Crystal; Space group; Method; Electron effective mass m* [m0]
AlPdRbF6; P1; ML-DFT (r2SCAN); 20.3
CaMg(PO4)F; C2/c; ML-DFT (r2SCAN); 0.50
Sn2VLa12NaO24; P1; ML-DFT (r2SCAN); 3.2
Bi2Te3; P-31c; ML-r2SCAN+rVV10; 0.181
K2RhAgH6; P-3m1; ML-DFT (r2SCAN); 0.76
GaNaTe2; I4/mcm; ML-r2SCAN+rVV10; 0.247
TaCu2TlS4; Ama2; ML-r2SCAN+rVV10; 1.37
CoSnF5; C2/c; ML-DFT (r2SCAN); 18.5
SnRb2SiTe4; P21/c; ML-r2SCAN+rVV10; 0.86
C12H14MgN4O7S; Cc; ML-r2SCAN+rVV10; 8.5
Ba4Ge3TiO12; Pmmn; ML-HSE06 with spin-orbit coupling where it matters, over all directions; 1.31
Fe2LiK2Se4O14; P21; ML-r2SCAN+U; 25.5
CrNi6Mo6S16; P3; ML-hybrid DFT (HSE06); 3.3
CdAg2SiS4; P-1; ML-r2SCAN+rVV10; 0.236
HfCu4S4; I-42m; ML-DFT (r2SCAN); 0.63
Nb2Ca3RbSi3O15; C2; ML-DFT (r2SCAN); 8.4